Surrogate-model predictions

| Formula | Space group | System | Functional | Migration barrier [eV] |
|---|---|---|---|---|
| SiC | P63mc | Sr migration by the interstitial mechanism, 4H, charge +2 | ML-r2SCAN | 2.2 |